Surrogate-model predictions

At the estimated DFT-HSE06 level, a titanium–copper defect pair (Ti(Hf)–Cuᵢ) in HfO₂ in Pca2₁ (remark: shallow levels aren't counted) shows a transition level ε(-1/-2) measured down from the CBM of 0.77 eV.
At the ML-estimated DFT-HSE06 level, Ga on Si's site next to W on Si's site in 4H-SiC in P63mc shows a binding energy (Fermi level at the valence band maximum, isolated defects minus complex) of 0.78 eV.